Approximate values from a learned model for real and hypothetical materials (not calculations).

Q: What does ML-DFT (r2SCAN) give for a-Fe-P-Co (11 at.% P and 4 at.% Co, balance Fe) (remark: a learned potential made the glass; the modulus is about 15% above a fully relaxed glass's)?
A: The Young's modulus is 147 GPa.

Task: estimate the ML-r2SCAN with HSE06 band edges result for a P substitutional on N (P_N) in CN2Zn [I-42d] (remark: further charges may be stable).
Answer: transition level above valence band (0/-1) 3.8 eV

Q: What does ML-r2SCAN+rVV10 give for C28H16N4O2S2 [P-1]?
A: The bulk modulus is 13 GPa.

Task: estimate the ML-DFT (r2SCAN) result for MgMoO6Zr [P42nm].
Answer: mean electron mass 2.4 electron masses

Task: estimate the ML-DFT (r2SCAN) result for FeMg2NSn [P4/mmm].
Answer: energy of formation -0.3 eV per atom

Q: What does an ML model of a dielectric-dependent hybrid + SOC give for the interface of β-(Al0.375Ga0.625)2O3 with β-Al0.25In0.25Ga1.5O3 grown on β-Al1.5In0.25Ga0.25O3(−201) (remark: this method failed a lab check)?
A: The electron barrier from the first layer into the second is -0.5 eV.

Q: What does ML-r2SCAN+U give for the CaMnO2 (010) surface [P-1] (from the bulk band edges)?
A: The ionization potential is 3.6 eV.

Q: What does ML-r2SCAN+rVV10 give for C2H3N3O5SZn2 [Pnma]?
A: The shear modulus is 19 GPa.